Estimates from a network trained on simulations (not simulated directly)

sodium fluoride (100) grown on BaPdS<sub>2</sub> (110)
functional: ML-r2SCAN+rVV10
smallest cross-interface atomic separation: 2.71 Å

rubidium chloride (110) grown on cubic zirconia (111)
functional: ML-r2SCAN+rVV10
smallest cross-interface atomic separation: 2.70 Å

RbTbS<sub>2</sub> (10-14) grown on calcium fluoride (111)
functional: ML-r2SCAN+rVV10
smallest cross-interface atomic separation: 2.30 Å

neodymium nitride (100) grown on silicon (110), lattice match 2
functional: ML-r2SCAN+rVV10
smallest cross-interface atomic separation: 1.75 Å

Pd<sub>5</sub>B<sub>2</sub> (100) grown on aluminum nitride (11-20)
functional: ML-r2SCAN+rVV10
smallest cross-interface atomic separation: 1.84 Å

indium antimonide (110) grown on LiAlGe (110)
functional: ML-r2SCAN+rVV10
smallest cross-interface atomic separation: 2.67 Å

strontium chloride (111) grown on boron arsenide (110)
functional: ML-r2SCAN+rVV10
smallest cross-interface atomic separation: 2.08 Å

potassium bromide (110) grown on tin selenide (010) [Cmcm]
functional: ML-r2SCAN+rVV10
smallest cross-interface atomic separation: 3.34 Å

LaCuO<sub>2</sub> (01-12) grown on copper (110), lattice match 2
functional: ML-r2SCAN+rVV10
smallest cross-interface atomic separation: 1.95 Å

yttrium antimonide (100) grown on barium ditelluride (101)
functional: ML-r2SCAN+rVV10
smallest cross-interface atomic separation: 2.98 Å

dimolybdenum carbide (010) grown on TiP<sub>2</sub>S<sub>6</sub> (100)
functional: ML-r2SCAN+rVV10
smallest cross-interface atomic separation: 2.07 Å

Ti<sub>4</sub>O<sub>5</sub> (100) grown on PdHg (110), lattice match 3
functional: ML-r2SCAN+rVV10
smallest cross-interface atomic separation: 2.48 Å

rhombohedral alumina (11-23) grown on CdZnTe<sub>2</sub> (100) [zincblende (110)]
functional: ML-r2SCAN+rVV10
smallest cross-interface atomic separation: 2.13 Å

ytterbium disilicide (11-20) grown on nickel tungstate (120)
functional: ML-r2SCAN+rVV10
smallest cross-interface atomic separation: 1.95 Å

aluminum fluoride (11-20) grown on magnesium (0001)
functional: ML-r2SCAN+rVV10
smallest cross-interface atomic separation: 2.00 Å

dimolybdenum boride (101) grown on Cr<sub>3</sub>C (010)
functional: ML-r2SCAN+rVV10
smallest cross-interface atomic separation: 2.10 Å